{"formula": "rhombohedral Bi₂S₃ (bismuth sulphide)", "sg": "#166", "case": "Bi-on-S antisite defect (Bi_S), in the growth that favours it most", "xc": "ML-r2SCAN+rVV10 with HSE06 band edges", "remark": "further charges may be stable", "formation energy with Fermi level at valence band top (charge 0) [eV]": 1.36}
{"formula": "cubic BaZrO₃ (barium zirconium oxide)", "sg": "#221", "case": "F on the O site (F_O), in the growth that favours it most", "xc": "ML-r2SCAN with HSE06 band edges", "remark": "further charges may be stable", "formation energy with Fermi level at valence band top (charge 0) [eV]": 0.92}
{"formula": "trigonal MgBe₁₃Te₁₄ (magnesium beryllium telluride)", "sg": "#143", "case": "Be-on-Te antisite defect (Be_Te), in the growth that favours it most", "xc": "ML-r2SCAN with HSE06 band edges", "remark": "further charges may be stable", "formation energy with Fermi level at valence band top (charge 0) [eV]": 3.79}
{"formula": "orthorhombic CaB₂O₆", "sg": "#71", "case": "B vacancy defect (Vac_B), in the growth that favours it most", "xc": "ML-r2SCAN with HSE06 band edges", "remark": "further charges may be stable", "formation energy with Fermi level at valence band top (charge 0) [eV]": 3.73}
{"formula": "trigonal SrMg₂P₂ (strontium magnesium phosphide)", "sg": "#164", "case": "Ho on the Sr site (Ho_Sr), in the growth that favours it most", "xc": "ML-r2SCAN+rVV10 with HSE06 band edges", "remark": "further charges may be stable", "formation energy with Fermi level at valence band top (charge 0) [eV]": 1.01}
{"formula": "monoclinic MgZn₃O₄ (magnesium zinc oxide)", "sg": "#8", "case": "Li on the Mg site (Li_Mg), in the growth that favours it most", "xc": "ML-r2SCAN with HSE06 band edges", "remark": "further charges may be stable", "formation energy with Fermi level at valence band top (charge 0) [eV]": 1.45}
{"formula": "AgCdS", "sg": "Pnma", "case": "F on S's site, in the growth that favours it most", "xc": "ML-r2SCAN with HSE06 band edges", "remark": "further charges may be stable", "formation energy with Fermi level at valence band top (charge 0) [eV]": 1.45}
{"formula": "trirutile zinc tantalate", "case": "Cu on the Zn site (Cu_Zn), in the growth that favours it most", "xc": "ML-r2SCAN with HSE06 band edges", "remark": "further charges may be stable", "formation energy with Fermi level at valence band top (charge 0) [eV]": 0.31}
{"formula": "cubic YFeBi intermetallic", "sg": "#216", "case": "Fe vacancy defect (Vac_Fe), in the growth that favours it most", "xc": "ML-r2SCAN with HSE06 band edges", "remark": "further charges may be stable", "formation energy with Fermi level at valence band top (charge 0) [eV]": 0.72}
{"formula": "hexagonal Sb₃As₃Pb₂Se₁₃", "sg": "#194", "case": "S on the Se site (S_Se), in the growth that favours it most", "xc": "ML-r2SCAN+rVV10 with HSE06 band edges", "remark": "further charges may be stable", "formation energy with Fermi level at valence band top (charge 0) [eV]": 0.13}
{"formula": "tetragonal AgInS₂ (silver indium disulfide)", "sg": "#122", "case": "Mg on the Ag site (Mg_Ag), in the growth that favours it most", "xc": "ML-r2SCAN with HSE06 band edges", "remark": "further charges may be stable", "formation energy with Fermi level at valence band top (charge 0) [eV]": 0.74}
{"formula": "monoclinic Cs₂₁Rb₃Rh₁₆Se₂₈S₄", "sg": "#15", "case": "O on the Se site (O_Se), in the growth that favours it most", "xc": "ML-r2SCAN+rVV10 with HSE06 band edges", "remark": "further charges may be stable", "formation energy with Fermi level at valence band top (charge 0) [eV]": 0.78}